Task: estimate the ML-r2SCAN+rVV10 result for amorphous Sr66Hf34 oxide (remark: a learned potential made the glass).
Answer: Young's modulus (Y) 70 GPa

Q: What does ML-DFT (r2SCAN) give for amorphous Al-Si-Hf-O (cation ratio Al:Si:Hf = 74:17:9) (remark: a learned potential made the glass)?
A: The zero-frequency dielectric constant is 8.5.

Q: What does ML-r2SCAN with HSE06 band edges give for In_La in AlCa4LaO8 (space group P2_1/c, #14) (under the most favorable growth conditions for the defect) (remark: further charges may be stable)?
A: The formation energy with the Fermi level at midgap is 0.61 eV.

Task: estimate the ML-r2SCAN with HSE06's shift result for (ZrO2)0.621(La2O3)0.262(Ta2O5)0.117 glass (remark: a learned potential made the glass; this method failed a lab check).
Answer: estimated E_Tauc 5.10 eV

Task: estimate the ML-DFT (r2SCAN) result for Si2IH3 (space group P21/m) (remark: without LO-TO splitting).
Answer: maximum zone-center phonon frequency (no LO-TO splitting) 2123 cm^-1

Q: What does ML-DFT (r2SCAN) give for the a-Al2O3/crystalline WSc interface (remark: a learned potential made the glass; this method failed a lab check)?
A: The effective work function of the metal on the dielectric is 3.52 eV.

Task: estimate the ML-DFT (r2SCAN) result for AgSrSbO4 (space group Pnma).
Answer: estimated E_gap 1.14 eV

Task: estimate the ML model of a dielectric-dependent hybrid with spin–orbit coupling result for the interface of YAl0.5Sc0.5O3 with NaSbO3, strained to SrSnO3 (001) (remark: this method failed a lab check).
Answer: band offset CBM(second layer) − CBM(first layer) -4.04 eV

Q: What does ML-r2SCAN with HSE06 band edges give for Ca vacancy in Ca2SnS4 (space group I-42d) (remark: further charges may be stable)?
A: The trap level Et − Ev (0/-) is 1.04 eV.

Q: What does ML-DD-RSH-CAM give for Vac_Ag in AgGaTe3Zn (space group Cm, #8) (remark: further charges may be stable)?
A: The trap level Et − Ev (0/-) is 0.03 eV.

Q: What does ML-DFT (r2SCAN) give for YAgSe2 (space group P-3m1)?
A: The electron effective mass is 0.57 m_e.

Task: estimate the ML-DD-r2SCANH with spin-orbit coupling result for IMg2NaO6 (space group P2_1/c, #14).
Answer: estimated E_gap 6.60 eV